According to ML-r2SCAN with HSE06 band edges, a N substitutional on O in YZnPO (R-3m, no. 166) (remark: further charges may be stable) has a transition level ε(0/-1) measured from the VBM of 0.0 eV. According to ML-DD-RSH-CAM, a Li substitutional on Cd in CdSnP$_{2}$ (I-42d, no. 122) (remark: further charges may be stable) has a transition level ε(0/-1) measured from the VBM of 0.0 eV. According to ML-DD-RSH-CAM, As vacancy in RhAs2 (P21/c) (remark: further charges may be stable) has a transition level ε(0/-1) measured from the VBM of 0.3 eV. According to ML-r2SCAN with HSE06 band edges, a Mg substitutional on Zn in melilite-type Ba$_{2}$ZnGe$_{2}$O$_{7}$ (remark: further charges may be stable) has a transition level ε(0/-1) measured from the VBM of 5.3 eV. At the ML-HSE06 level, O vacancy in PbBe3O4 (C2) (remark: further charges may be stable) shows a transition level ε(0/-1) measured from the VBM of 3.9 eV. According to ML-r2SCAN with HSE06 band edges, Se on Al's site in TlAlGeSe3 (P21/m) (remark: further charges may be stable) has a transition level ε(0/-1) measured from the VBM of 0.0 eV. At the ML-r2SCAN with HSE06 band edges level, a native Sn interstitial in Ca$_{2}$SnO$_{4}$ (I4/mmm, no. 139) (remark: further charges may be stable) shows a transition level ε(0/-1) measured from the VBM of 3.7 eV. According to ML-r2SCAN with HSE06 band edges, a native N interstitial in BeGeN$_{2}$ (Pmc2$_{1}$, no. 26) (remark: further charges may be stable) has a transition level ε(0/-1) measured from the VBM of 2.9 eV. According to ML-r2SCAN with HSE06 band edges, Be on Al's site in AlAs (F-43m) (remark: further charges may be stable) has a transition level ε(0/-1) measured from the VBM of 0.1 eV. At the ML-r2SCAN with HSE06 band edges level, Cr on Al's site in LiAlGe (F-43m) (remark: further charges may be stable) shows a transition level ε(0/-1) measured from the VBM of 0.2 eV. According to ML-r2SCAN with HSE06 band edges, Li on Cd's site in Ag4CdSi2S7 (Cc) (remark: further charges may be stable) has a transition level ε(0/-1) measured from the VBM of 0.2 eV. According to ML-HSE06, a N substitutional on O in weberite-type Ca$_{2}$Sb$_{2}$O$_{7}$ (remark: further charges may be stable) has a transition level ε(0/-1) measured from the VBM of 1.9 eV. At the ML-r2SCAN with HSE06 band edges level, a Mg substitutional on La in KNaLaNbO$_{5}$ (P4/nmm, no. 129) (remark: further charges may be stable) shows a transition level ε(0/-1) measured from the VBM of 1.5 eV. At the ML-HSE06 level, an O antisite on the Cl site in KZn₂LaO₃Cl₂ (R32) (remark: further charges may be stable) shows a transition level ε(0/-1) measured from the VBM of 1.8 eV. At the ML-HSE06 level, a Cu substitutional on W in In$_{2}$WO$_{6}$ (Pca2$_{1}$, no. 29) (remark: further charges may be stable) shows a transition level ε(0/-1) measured from the VBM of 1.2 eV. At the ML-r2SCAN with HSE06 band edges level, C on As's site in LiAsF6 (R-3) (remark: further charges may be stable) shows a transition level ε(0/-1) measured from the VBM of 4.2 eV. According to ML-r2SCAN with HSE06 band edges, Mg on Al's site in GaAlF6 (R-3) (remark: further charges may be stable) has a transition level ε(0/-1) measured from the VBM of 2.9 eV. At the ML-r2SCAN+rVV10 with HSE06 band edges level, a Si substitutional on N in C$_{8}$H$_{8}$Cu$_{2}$N$_{8}$ (P2$_{1}$/c, no. 14) (remark: further charges may be stable) shows a transition level ε(0/-1) measured from the VBM of 2.0 eV. According to ML-r2SCAN+rVV10 with HSE06 band edges, a N substitutional on Te in MoTe$_{2}$ (P-6m2, no. 187) (remark: further charges may be stable) has a transition level ε(0/-1) measured from the VBM of 0.6 eV. At the ML-HSE06 level, a Mg substitutional on As in AsCuTeSe (P2$_{1}$/c, no. 14) (remark: further charges may be stable) shows a transition level ε(0/-1) measured from the VBM of 0.1 eV. According to ML-HSE06, V on Ca's site in CaZrSi2O7 (C2) (remark: further charges may be stable) has a transition level ε(0/-1) measured from the VBM of 5.3 eV. At the ML-HSE06 level, a vacancy on the Zn sublattice in ordered Mg$_{0.5}$Zn$_{0.5}$Se (I-42d, no. 122) (remark: further charges may be stable) shows a transition level ε(0/-1) measured from the VBM of 1.1 eV. According to ML-r2SCAN with HSE06 band edges, an Al substitutional on Si in Cu$_{2}$ZnSiSe$_{2}$S$_{2}$ (C2, no. 5) (remark: further charges may be stable) has a transition level ε(0/-1) measured from the VBM of 0.1 eV. At the ML-DD-RSH-CAM level, a vacancy on the N sublattice in C$_{8}$H$_{4}$F$_{3}$N (P2$_{1}$/c, no. 14) (remark: further charges may be stable) shows a transition level ε(0/-1) measured from the VBM of 5.8 eV.